Machine-learning estimates (not simulated directly).

Calculations on the (100) surface of Hf5Mn4Fe in P4/mmm with an ML model of the study of adsorption in HSE06 (starting from r²SCAN's structures) yield an adsorption energy of CO by HSE06 of -2.97 eV.

Calculations on rhombohedral FeZrO3(0001) surface in R-3 with an ML model of the study of adsorption in HSE06+D4 (starting from r²SCAN's structures) yield an adsorption energy of H by HSE06+D4 of 0.62 eV.

Calculations on hexagonal Sr3C14O3(10-11) surface in P-6 with ML-RPBE yield an adsorption energy of CH3 by RPBE of 0.42 eV.

Calculations on tetragonal HfTi6Pb(001) surface in P4/mmm with ML-DFT (r2SCAN) yield an adsorption energy of H2O by r2SCAN of -1.13 eV.

Calculations on the (110) surface of SrPdCu in Imma with ML-DFT (r2SCAN) yield an adsorption energy of OOH by r2SCAN of 1.48 eV.

With ML-RPBE, we obtain for cubic RhSn(110) surface in Pm-3m an adsorption energy of N by RPBE of 1.38 eV.

Calculations on orthorhombic Sr2CaIr(101) surface in Pnma with ML-RPBE yield an adsorption energy of S by RPBE of -2.74 eV.

Calculations on trigonal YRu2N3(10-12) surface in P-3m1 with ML-RPBE yield an adsorption energy of C by RPBE of 2.37 eV.

Calculations on tetragonal Ba2Bi(001) surface in I4/mmm with ML-RPBE yield an adsorption energy of C by RPBE of 3.66 eV.

Calculations on the (010) surface of Ca23Ge4AsO32 in P1 with ML-RPBE yield an adsorption energy of N by RPBE of 1.28 eV.

Calculations on cubic Pt(331) surface in Fm-3m with ML-DFT (r2SCAN) yield an adsorption energy of N by r2SCAN of 0.47 eV.

With an ML model of the study of adsorption in HSE06+D4 (starting from r²SCAN's structures), we obtain for monoclinic Na2BiInSe4(001) surface in P2/m an adsorption energy of CO by HSE06+D4 of -0.31 eV.

With an ML model of the study of adsorption in HSE06 (starting from r²SCAN's structures), we obtain for monoclinic NiAu3Ge4(012) surface in P21/m an adsorption energy of CO by HSE06 of -0.77 eV.

Calculations on trigonal Sc2Ga2Ge11Bi6(0001) surface in P3m1 with ML-RPBE yield an adsorption energy of CH3 by RPBE of 0.71 eV.

With ML-DFT (r2SCAN), we obtain for the (001) surface of Mo2Be3Ni2 in C2/m an adsorption energy of O by r2SCAN of -1.73 eV.

With an ML model of the study of adsorption in HSE06+D4 (starting from r²SCAN's structures), we obtain for orthorhombic Cu6Zn5(111) surface in Cmmm an adsorption energy of H by HSE06+D4 of -0.29 eV.

Calculations on orthorhombic Al2Ag4In3(021) surface in Cmce with an ML model of the study of adsorption in HSE06+D4 (starting from r²SCAN's structures) yield an adsorption energy of S by HSE06+D4 of -1.41 eV.

Calculations on the (01-18) surface of Sn2RhIr3 in R-3m with an ML model of the study of adsorption in HSE06+D4 (starting from r²SCAN's structures) yield an adsorption energy of H by HSE06+D4 of -0.94 eV.

With an ML model of the study of adsorption in HSE06+D4 (starting from r²SCAN's structures), we obtain for the (103) surface of BaAg2S2 in I4/mmm an adsorption energy of O by HSE06+D4 of 1.98 eV.

Calculations on tetragonal SeSi2(001) surface in I4/mmm with ML-RPBE yield an adsorption energy of CO by RPBE of -0.08 eV.

Calculations on tetragonal AlCr3Si2Ge2(001) surface in I4/mmm with ML-RPBE yield an adsorption energy of N by RPBE of -0.23 eV.

With ML-BEEF-vdW, on RPBE's structures, we obtain for orthorhombic Ba2SnTe3(101) surface in Imm2 an adsorption energy of Cl by BEEF-vdW of -0.84 eV.

Calculations on tetragonal CrCd2Cu2RuS8(110) surface in P-42m with an ML model of the study of adsorption in HSE06 (starting from r²SCAN's structures) yield an adsorption energy of H by HSE06 of -0.52 eV.

With ML-DFT (r2SCAN), we obtain for orthorhombic Pd2SnGe(211) surface in Pbcm an adsorption energy of O by r2SCAN of 0.59 eV.

Calculations on hexagonal ZrTiSnC(21-30) surface in P63mc with an ML model of the study of adsorption in HSE06+D4 (starting from r²SCAN's structures) yield an adsorption energy of O by HSE06+D4 of -1.80 eV.

Calculations on the (110) surface of Ge4Se3Te in Pmn21 with an ML model of the study of adsorption in HSE06 (starting from r²SCAN+rVV10's structures) yield an adsorption energy of S by HSE06 of 0.51 eV.

Calculations on the (11-20) surface of HoRhPb in P6322 with ML-RPBE yield an adsorption energy of CO by RPBE of -1.65 eV.

Calculations on rhombohedral La3Au4(01-12) surface in R-3 with ML-RPBE yield an adsorption energy of CO by RPBE of -1.08 eV.

With ML-DFT (r2SCAN), we obtain for the (100) surface of ZrRhCuIn in F-43m an adsorption energy of H by r2SCAN of -0.59 eV.

Calculations on the (0001) surface of ScAu5 in P-62m with ML-RPBE yield an adsorption energy of S by RPBE of -0.77 eV.

Calculations on the (201) surface of Ca3In2Ge3 in Pnma with an ML model of the study of adsorption in HSE06+D4 (starting from r²SCAN's structures) yield an adsorption energy of H by HSE06+D4 of -0.42 eV.

With ML-DFT (r2SCAN), we obtain for orthorhombic Cr3PtB3(111) surface in Cmcm an adsorption energy of OH by r2SCAN of -1.20 eV.